# Neural-network predictions for real and hypothetical materials

With ML-r2SCAN meta-GGA, we obtain for CaLaZn(PO4)F4 (#82) a universal anisotropy factor AU of 1.04.
With ML-r²SCAN+rVV10, we obtain for Ca2La8In3Te6Se8 (#63) a universal anisotropy factor AU of 0.94.
With ML-r2SCAN meta-GGA, we obtain for LaY5Cu6 (#71) a universal anisotropy factor AU of 0.029.
With ML-r2SCAN meta-GGA, we obtain for Ca2Ni9Zn8 (R-3m) a universal anisotropy factor AU of 0.280.
With ML-r2SCAN meta-GGA, we obtain for InSnO2 (#107) a universal anisotropy factor AU of 3.0.
With ML-r²SCAN+rVV10, we obtain for BaCaCu (#6) a universal anisotropy factor AU of 1.34.
Calculations on Si7ZrO16 (Ima2) with ML-r2SCAN meta-GGA yield a universal anisotropy factor AU of 0.89.
Calculations on BaMo(AsO4)2 (#147) with ML-r²SCAN+U yield a universal anisotropy factor AU of 1.03.